## LaMg3P3 in No. 62
ML-r²SCAN + SOC results
spin splitting of the valence band: 0.00 meV